# Values estimated by a neural network for possibly hypothetical materials (not first-principles results)

With ML-r2SCAN, we obtain for a crystalline NbW gate electrode on amorphous alumina, interfacial oxygen 2 nm⁻² (remark: a learned potential made the glass) an unrelaxed work of separation of 2.44 J/m2.
With ML-r2SCAN, we obtain for ordered Ba0.5Ca0.5Cu2(10-13) surface (P6/mmm, No. 191) an electron work function of 2.69 eV.
Calculations on a CuZn (110) coating on calcium oxide (001) (rock salt type) with ML-r²SCAN+rVV10 with HSE06 band edges yield a barrier height ΦBn of 2.93 eV.
Calculations on GeSi2S6(11-1) surface (C2/c, No. 15) with ML-r2SCAN yield an ionization potential of 6.32 eV.
With ML-r²SCAN+rVV10 with HSE06 band edges, we obtain for the monolayer tin monosulfide/nickel ditelluride interface (remark: this method failed a lab check) a barrier height ΦBn of 1.24 eV.
With ML-r²SCAN+rVV10, we obtain for monolayer MoTe2 on TiSe2 an unrelaxed work of separation W_sep of 0.30 J/m2.
Calculations on Y12Cu5In (Immm, No. 71) with ML-r2SCAN yield a shear modulus μ of 28.3 GPa.
Calculations on Ca4Ta2O9(10-3) surface (P2_1/c, No. 14) (from the bulk band edges) with ML-r2SCAN yield an ionization potential of 6.49 eV.
With ML-r2SCAN, we obtain for Ba3Zn3Ge2Se5S5(010) surface (P2/c, No. 13) (from the bulk band edges) an ionization potential of 5.55 eV.
Calculations on Pm-3m TiIr3 (110)/P2_12_12_1 KAs (001) with ML-r²SCAN+rVV10 with HSE06 band edges (remark: this method failed a lab check) yield a barrier height ΦBn of 0.62 eV.
With ML-HSE06, we obtain for Rh2WO6 (P-31m, No. 162) an estimated bandgap energy of 1.55 eV.
Calculations on the junction between potassium tantalate and sodium antimonate (substrate: KNbO3(001)) with an ML model of a dielectric-dependent hybrid + spin-orbit coupling (remark: this method failed a lab check) yield a valence band discontinuity ΔEv (positive if higher in the first layer) of 0.34 eV.
With ML-r2SCAN, we obtain for KTiF6(01-12) surface (R-3, No. 148) (from the bulk band edges) an ionization potential of 9.58 eV.
Calculations on Ni2TiO4 (nickel orthotitanate) (P4_122, No. 91) with ML-r2SCAN yield an incompressibility of 193 GPa.
With ML-HSE06 + spin-orbit coupling, we obtain for the junction between In0.3125Ga0.6875As0.875P0.125 and AlxGa1−xAs (x = 0.6875) (substrate: GaAs0.5625Sb0.4375(001)) (remark: this method failed a lab check) a conduction band discontinuity ΔEc (positive if higher in the second layer) of 0.61 eV.
Calculations on a tin-for-silver substitution (Sn_Ag) in Ag3NbS4 (P-43m, No. 215) (in the growth that favours it most) with ML-r²SCAN+rVV10 with HSE06 band edges (remark: further charges may be stable) yield a formation energy for EF in the middle of the band gap of 1.99 eV.